These calculated values have been blurred a little, so none is exact

| compound | symmetry | system | theory | remark | result |
|---|---|---|---|---|---|
| HfO2 | Pca21 | Sr on Hf's site next to a vacancy of O | approximate DFT-HSE06 | the host may rearrange around Sr_Hf–v_O(+2) | E(0/2+) - E_VBM 0.37 eV |
| sapphire (alumina) | - | Ti–La defect pair (Ti(Al)–La(Al)) | approximate DFT-HSE06 | - | E(-/0) - E_VBM 6.47 eV |
| alpha-quartz silica | P3₂21 | Mg–Ga defect pair (Mg(Si)–Ga(Si)) | approximate DFT-HSE06 | the host may rearrange around Mg_Si(0) | binding energy E_b (positive means attraction) for Ga(Si)′ + Mg(Si)× → (Ga(Si)–Mg(Si))′ 1.2 eV |